Estimates for ideal, clean interfaces

Within estimated r²SCAN+rVV10, the HfPdSn(100) (F-43m)/SiB3(100) (Imma) interface is found to have a work of separation of 3.33 J/m2.

the GdSb(100) (Fm-3m)/Fe3Al(110) (Fm-3m) interface was studied in estimated r²SCAN+rVV10, where its work of separation equals 2.23 J/m2.

Within estimated r²SCAN+rVV10, the LaTe(100) (Fm-3m)/FePt(001) (P4/mmm) interface is found to have a work of separation of 2.03 J/m2.

P4/nmm PbBrF(001) on F-43m InSb(100) was studied in estimated r²SCAN+rVV10, where its work of separation equals 0.22 J/m2.

the NbTe4(100) (P4/mcc)/NaBr(100) (Fm-3m) interface was studied in estimated r²SCAN+rVV10 (remark: this method failed a lab check: work of separation), where its work of separation equals 0.19 J/m2.

the RuAl(100) (Pm-3m)/TbMg(100) (Pm-3m) interface was studied in estimated r²SCAN+rVV10, where its work of separation equals 4.31 J/m2.

the Cu2GeTe3(101) (Imm2)/LiCoO2(0001) (R-3m) interface was studied in estimated r²SCAN+rVV10 (remark: this method failed a lab check: work of separation), where its work of separation equals 0.52 J/m2.

Within estimated r²SCAN+rVV10, the TaSb2(10-1) (C2/m)/TaRu(101) (P4/mmm) interface is found to have a work of separation of 2.43 J/m2.

Within estimated r²SCAN+rVV10, Cmcm Hf3AlN(001) on Im-3m Na(100) is found to have a work of separation of 1.08 J/m2.

the Pt(100) (Fm-3m)/LiGa(111) (Fd-3m) interface was studied in estimated r²SCAN+rVV10, where its work of separation equals 3.68 J/m2.

Cmcm CrB(111) on Fm-3m HfC(100) was studied in estimated r²SCAN+rVV10, where its work of separation equals 3.35 J/m2.

the NbP(103) (I4_1md)/TiSi(210) (Pnma) interface was studied in estimated r²SCAN+rVV10, where its work of separation equals 2.36 J/m2.

the CuAu(001) (P4/mmm)/As(0001) (R-3m) interface was studied in estimated r²SCAN+rVV10, where its work of separation equals 1.67 J/m2.

a film of Be(0001) on Sn-ended CaSnO3(010) was studied in estimated r²SCAN+rVV10 (remark: this method failed a lab check: a work of adhesion's change between two substrates), where its work of separation equals 2.35 J/m2.

Within estimated r²SCAN+rVV10, the ZrO2(001) (P4_2/nmc)/PbSe(100) (Fm-3m) interface is found to have a work of separation of 0.49 J/m2.

Within estimated r²SCAN+rVV10, Fm-3m CsH(100) on F-43m ZnTe(100) is found to have a work of separation of 0.79 J/m2.

the Nb(110) (Im-3m)/KCuO2(010) (Cmcm) interface was studied in estimated r²SCAN+rVV10 (remark: this method failed a lab check: work of separation), where its work of separation equals 0.3 J/m2.

Within estimated r²SCAN+rVV10, Pbcn Mo2C(010) on I4/mmm Ca4As2O(103) (remark: this method failed a lab check: work of separation) is found to have a work of separation of 2.27 J/m2.

the Ca2PI(0001) (R-3m)/BN(0001) (P6_3/mmc) interface was studied in estimated r²SCAN+rVV10, where its work of separation equals 0.18 J/m2.

R-3m Cs2O(0001) on Fm-3m Mg2Sn(111) was studied in estimated r²SCAN+rVV10, where its work of separation equals 0.23 J/m2.

Within estimated r²SCAN+rVV10, Pm-3n Mo3Ge(100) on Pcca BiGaO3(100) (remark: this method failed a lab check: work of separation) is found to have a work of separation of 2.3 J/m2.

Pm-3m BaSnO3(100) on Pm-3m Mg3NF3(100) was studied in estimated r²SCAN+rVV10, where its work of separation equals 3.3 J/m2.

Within estimated r²SCAN+rVV10, P4/mbm Nb3Si2(110) on F-43m BeTe(110) (remark: this method failed a lab check: work of separation) is found to have a work of separation of 1.97 J/m2.

Within estimated r²SCAN+rVV10, the Pd(111) (Fm-3m)/Y2C(0001) (R-3m) interface is found to have a work of separation of 4.35 J/m2.